ScBa exhibits an ML-estimated work function Φ of 2.47 electron-volts.

CuHgSeO sample notes — ML-estimated work function should be 3.91 electron-volts.